These calculated values have been blurred a little, so none is exact

crystal & space group & system & theory & remark & result \\
\hline
monoclinic HfO2 & P21/c & N on O's site next to Sn on Hf's site & approximate HSE06 & the host may rearrange around N_O–Sn_Hf(+5) & E(+5/+4) − E_VBM 0.52 eV \\
Rh & Fm-3m & Co_Rh-V_Rh pair, fcc & approximate r2SCAN & - & hopping barrier for long-range diffusion (in all three dimensions) 1.63 eV \\